Estimated by a model fitted to DFT

At the ML-estimated r2SCAN+rVV10 level, Rb<sub>2</sub>TeCl<sub>6</sub>(100) covered by WO<sub>3</sub>(001) shows a work of separation of 0.19 J/m^2.
At the ML-estimated r2SCAN+rVV10 level, VRh<sub>3</sub>(100) covered by ErSb(100) shows a work of separation of 2.98 J/m^2.
According to ML-estimated r2SCAN+rVV10, TiAl<sub>3</sub>(001) covered by Ti<sub>2</sub>GaN(0001) has a work of separation of 4.55 J/m^2.
At the ML-estimated r2SCAN+rVV10 level, PtSi(011) covered by Mo<sub>2</sub>B(101) shows a work of separation of 4 J/m^2.
According to ML-estimated r2SCAN+rVV10, RhTe(10-10) covered by Cr<sub>3</sub>Si(100) has a work of separation of 2.61 J/m^2.
According to ML-estimated r2SCAN+rVV10, CuAl(11-2) covered by TiW(110) [bcc (110)] has a work of separation of 3.89 J/m^2.
At the ML-estimated r2SCAN+rVV10 level, Ba<sub>2</sub>TiSi<sub>2</sub>O<sub>8</sub>(100) covered by Pd(111) (remark: this method failed a lab check: work of separation) shows a work of separation of 0.86 J/m^2.
According to ML-estimated r2SCAN+rVV10, Fd-3m TiW(100) [bcc (100)] on I41/amd GdVO4(110) (remark: this method failed a lab check: work of separation) has a work of separation of 2.2 J/m^2.
According to ML-estimated r2SCAN+rVV10, Si(110) covered by MgS(100) has a work of separation of 0.7 J/m^2.
At the ML-estimated r2SCAN+rVV10 level, P-31m Ta2N(10-10) on Pnma Cr3C2(001) shows a work of separation of 4.56 J/m^2.
At the ML-estimated r2SCAN+rVV10 level, I4/mmm MoSi2(101) on I41/amd YSi2(001) shows a work of separation of 2.47 J/m^2.
At the ML-estimated r2SCAN+rVV10 level, P6/mmm NbAu2(11-20) on I4/mcm Fe2B(211) shows a work of separation of 3.9 J/m^2.
According to ML-estimated r2SCAN+rVV10, P63/mmc Ta3AlC2(0001) on Pm-3m Ni3Si(111) has a work of separation of 5.19 J/m^2.
According to ML-estimated r2SCAN+rVV10, InGaO<sub>3</sub>(0001) covered by SnSb<sub>2</sub>Te<sub>4</sub>(0001) has a work of separation of 0.24 J/m^2.
At the ML-estimated r2SCAN+rVV10 level, W<sub>2</sub>B(211) covered by Ta<sub>2</sub>AlC(0001) shows a work of separation of 6.15 J/m^2.
At the ML-estimated r2SCAN+rVV10 level, Ta<sub>2</sub>Si(101) covered by La<sub>2</sub>BiO<sub>2</sub>(103) shows a work of separation of 1.91 J/m^2.
According to ML-estimated r2SCAN+rVV10, Rh<sub>2</sub>O<sub>3</sub>(100) covered by TmMg(110) (remark: this method failed a lab check: work of separation) has a work of separation of 4.87 J/m^2.
According to ML-estimated r2SCAN+rVV10, Hf<sub>5</sub>Te<sub>4</sub>(110) covered by YbSi<sub>2</sub>(10-11) has a work of separation of 1.09 J/m^2.
At the ML-estimated r2SCAN+rVV10 level, Ba<sub>2</sub>OTe(001) covered by Li(110) (remark: this method failed a lab check: work of separation) shows a work of separation of 0.4 J/m^2.
At the ML-estimated r2SCAN+rVV10 level, Zn<sub>3</sub>P<sub>2</sub>(001) covered by ScSe(100) (remark: this method failed a lab check: work of separation) shows a work of separation of 0.73 J/m^2.
At the ML-estimated r2SCAN+rVV10 level, Cr(110) in contact with C49-type HfSi<sub>2</sub>(111) (remark: this method has passed no lab check, and failed one on pairs that react) shows a work of separation of 4.2 J/m^2.
At the ML-estimated r2SCAN+rVV10 level, Fm-3m Co2FeAl(100) on P-6m2 WC(10-10) shows a work of separation of 5.87 J/m^2.
At the ML-estimated r2SCAN+rVV10 level, RuO<sub>2</sub>(100) covered by ThN(111) shows a work of separation of 6.24 J/m^2.
At the ML-estimated r2SCAN+rVV10 level, IrGe(011) covered by Ag(111) shows a work of separation of 2.02 J/m^2.